## BaNdAlO4 (P212121), at 300 K
ML-DFT-r2SCAN results
lattice thermal conductivity without isotope scattering: 2.62 W m⁻¹ K⁻¹

## amorphous SiTaON (25.3 at.% Si, 10.3 at.% Ta, 40.6 at.% O and 23.8 at.% N)
ML-DFT-r2SCAN results
remark: a learned potential made the glass
static dielectric constant: 9.0

## amorphous indium boron bismuth oxide (In<sub>0.57</sub>B<sub>0.3</sub>Bi<sub>0.13</sub>O<sub>1.5</sub>)
ML-r2SCAN+rVV10 results
remark: a learned potential made the glass
ΔE<sub>form</sub>: -2.00 eV/atom

## Ga<sub>4</sub>Zn<sub>9</sub>Te<sub>11</sub> (Cm), (211) face
ML-RPBE results
ΔE_H (RPBE): 0.15 eV

## Hf9Zn4Pd9Au2 (P4/mmm)
ML-DFT-r2SCAN results
plasma energy: 3.69 eV

## In<sub>6</sub>Ge<sub>3</sub>Te<sub>8</sub>As<sub>2</sub>Se<sub>10</sub> (R-3)
ML-DFT-r2SCAN results
electronic dielectric permittivity ε<sub>el</sub> (r2SCAN meta-GGA): 10.9

## manganese(II) molybdate (P6<sub>2</sub>22), (10-11) face, from the bulk band edges
ML-DFT-r2SCAN results
E<sub>vac</sub> − E<sub>VBM</sub>: 6.18 eV

## Mg<sub>5</sub>Si<sub>2</sub>N<sub>6</sub> (C2/c), at 300 kelvin
ML-DFT-r2SCAN results
lattice thermal conductivity without isotope scattering: 4.4 W m⁻¹ K⁻¹

## amorphous Si70Sc15Al15 oxide
ML-DFT-r2SCAN results
remark: a learned potential made the glass
predicted energy gap including band tails: 4.43 eV

## VGa2AsO8 (Cmmm)
ML-r2SCAN+U results
ΔE<sub>f</sub>: -1.92 eV/atom

## Cu<sub>3</sub>AlMnCa (P6<sub>3</sub>mc), copper–manganese anti-site defect pair, charge: 0
ML-DFT-r2SCAN results
formation energy of a close antisite pair: -0.08 eV

## Nb<sub>4</sub>BiNaO<sub>4</sub>F<sub>16</sub> (C2)
ML-DFT-r2SCAN results
high-frequency dielectric constant: 2.77

## amorphous Y75Nb25 oxide
ML-r2SCAN+rVV10 results
remark: a learned potential made the glass
ΔE<sub>form</sub>: -3.62 eV/atom

## amorphous Ti–Sb–Te (37 at.% Ti, 33 at.% Sb and 30 at.% Te)
ML-r2SCAN+rVV10 results
remark: a learned potential made the glass
mass density: 5.65 g/cm³

## amorphous Ge–As–Se (8 at.% Ge, 46 at.% As and 46 at.% Se)
ML-DFT-r2SCAN results
remark: a learned potential made the glass
static dielectric constant: 11.2

## amorphous Ti57Al43 oxide
ML-r2SCAN+rVV10 results
remark: a learned potential made the glass
E-modulus: 141 GPa